Machine-learning estimates, not calculations

{"formula": "P63/mmc Pt2Si3(0001) on I4/m Ti4O5(001)", "xc": "estimated r2SCAN+rVV10", "work per unit area to separate the interface into two free surfaces [J m⁻²]": 2.1}
{"formula": "Fm-3m Co2MnSi (110) covered by Fm-3m Pt (111)", "xc": "estimated r2SCAN+rVV10", "work per unit area to separate the interface into two free surfaces [J m⁻²]": 4.61}
{"formula": "P-3m1 Sc2C(10-10) on Ibam Ba2ZnBi2(110)", "xc": "estimated r2SCAN+rVV10", "remark": "this method failed a lab check: work of separation", "work per unit area to separate the interface into two free surfaces [J m⁻²]": 1.09}
{"formula": "Amm2 BaTiO3 (100) covered by I4/mmm SrGa4 (112)", "xc": "estimated r2SCAN+rVV10", "remark": "this method failed a lab check: work of separation", "work per unit area to separate the interface into two free surfaces [J m⁻²]": 1.07}
{"formula": "Cmcm HfGe2 (010) covered by P3112 V6C5 (0001)", "xc": "estimated r2SCAN+rVV10", "work per unit area to separate the interface into two free surfaces [J m⁻²]": 3.65}
{"formula": "R-3m RbHoSe2 (10-14) covered by Fm-3m Ni (100)", "xc": "estimated r2SCAN+rVV10", "remark": "this method failed a lab check: work of separation", "work per unit area to separate the interface into two free surfaces [J m⁻²]": 1.5}
{"formula": "P2/c GdTaO4(11-1) on I-4 BAsO4(100)", "xc": "estimated r2SCAN+rVV10", "work per unit area to separate the interface into two free surfaces [J m⁻²]": 0.61}
{"formula": "Im-3m K (111) covered by I4/mmm TaNi2 (110)", "xc": "estimated r2SCAN+rVV10", "work per unit area to separate the interface into two free surfaces [J m⁻²]": 1.06}
{"formula": "P63/mmc Ti2AlC (0001) covered by Fm-3m HgPo (100)", "xc": "estimated r2SCAN+rVV10", "work per unit area to separate the interface into two free surfaces [J m⁻²]": 3.41}
{"formula": "Pnma LaInO3 (001) covered by Pnma SrNbO3 (010)", "xc": "estimated r2SCAN+rVV10", "remark": "this method failed a lab check: work of separation", "work per unit area to separate the interface into two free surfaces [J m⁻²]": 2.46}
{"formula": "I-42d ZnSnP2 (110) covered by Pm-3m Pd3Sn (110)", "xc": "estimated r2SCAN+rVV10", "remark": "this method failed a lab check: work of separation", "work per unit area to separate the interface into two free surfaces [J m⁻²]": 2.31}
{"formula": "P63/mmc Nb2GaC (0001) covered by P4/mmm MnPt (101)", "xc": "estimated r2SCAN+rVV10", "work per unit area to separate the interface into two free surfaces [J m⁻²]": 4.51}
{"formula": "Pnma ZrPtGe(100) on Pm-3m LaAlO3(110)", "xc": "estimated r2SCAN+rVV10", "remark": "this method failed a lab check: work of separation", "work per unit area to separate the interface into two free surfaces [J m⁻²]": 2.29}
{"formula": "R-3 BiI3 (01-12) covered by Fdd2 Au2O3 (110)", "xc": "estimated r2SCAN+rVV10", "work per unit area to separate the interface into two free surfaces [J m⁻²]": 1.2}
{"formula": "Pb (111)/TiC (001) (rock salt structure)", "xc": "estimated r2SCAN+rVV10", "remark": "this method has passed no lab check, and failed one on pairs that react", "reversible work per unit area to separate the interface into two free surfaces [J m⁻²]": 1.12}
{"formula": "P4mm PbTiO3 (100) covered by Cmcm FeAl6 (100)", "xc": "estimated r2SCAN+rVV10", "remark": "this method failed a lab check: work of separation", "work per unit area to separate the interface into two free surfaces [J m⁻²]": 1.56}